## cubic TiN(100)/tetragonal TiAl(001) stack
ML-r2SCAN+rVV10 results
contact potential difference (CPD): -1.77 eV

## tetragonal Rb₂Ca₂BiSb (space group #99)
ML-r2SCAN results
r2SCAN E_g w/o SOC: 1.80 eV

## monoclinic Zr₂VSi₂Sn₄ (space group #6)
ML-r2SCAN+U results
energy span of the magnon dispersion: 138 meV

## monoclinic H₃₁C₂₂N₅O₁₃ (space group #4)
ML-r2SCAN+rVV10 results
average volume per atom: 8.61 Å3/atom

## triclinic Pb₃TeTi₂O₉ (space group #2)
ML-r2SCAN results
zero-point energy: 56.3 meV/atom

## orthorhombic Zn₂CoB₂ (space group #55)
ML-r2SCAN results
FM stabilisation energy against the most favourable competing order: -8 meV per magnetic atom

## Mg2FeV3(AsO4)6 (space group P1)
ML-r2SCAN+U results
maximum spin moment within an atomic sphere: 4.03 μ_B

## Ni2Zr7O16 (space group I41/amd)
ML-r2SCAN+rVV10 results
effective hole mass parallel to the ab plane: 3.5 m_e